Properties predicted by machine learning

formula, symmetry, theory, −Re(ε)/Im(ε) at a wavelength of 633 nm
Mg4Zr3Sc7, C222, ML-r²SCAN, 0.25
La16AgSb2IrPd2, Immm, ML-r²SCAN, 0.45
SrSiIr2Ga4, R-3m, ML-r²SCAN, 0.22
Na8ZrGa2FeSn2Au, P-6m2, ML-r²SCAN, 0.11
Al3In4Cu3Sn2, Pmm2, ML-r²SCAN, 1.10
Y2Pt4Al3Sn, P-4m2, ML-r²SCAN, 0.40
Mg5Zn2In, I4/mcm, ML-r²SCAN, 1.83
ZrPdPtIn, F-43m, ML-r²SCAN, 0.04
Y3InO, P-1, ML-r2SCAN+rVV10, 0.07
CaNiAu3, Cmcm, ML-r²SCAN, 0.28
LaMgPd4Si2, R-3m, ML-r²SCAN, 0.83
Rh7Ir5, Cmcm, ML-r²SCAN, 0.84
Ga4AuZr, P21/m, ML-r²SCAN, 0.09
Pd8ZnSi2, Immm, ML-r²SCAN, 0.37
Ni2Ge, Pnma, ML-r²SCAN, 0.15
Te2Al17, R-3m, ML-r²SCAN, 1.22